Estimated by a model fitted to DFT

formula & functional & remark & result \\
\hline
TiAl-terminated Ti3AlN(111) (antiperovskite type)/Sr(111) interface & estimated r2SCAN+rVV10 & this method has passed no lab check, and failed one on pairs that react & ideal work of separation (W_sep) 1.7 J/m2 \\
I4/mcm Mo5Si3(100) on P63/mmc Ho(10-11) & estimated r2SCAN+rVV10 & - & separation work 3.5 J/m2 \\
rhombohedral PdCoO2(0001) on top of orthorhombic PdF4(100) & estimated r2SCAN+rVV10 & this method failed a lab check: work of separation & separation work 3.8 J/m2 \\
P213 CoSi(111) on I4/mmm TaNi2(112) & estimated r2SCAN+rVV10 & - & separation work 4.7 J/m2 \\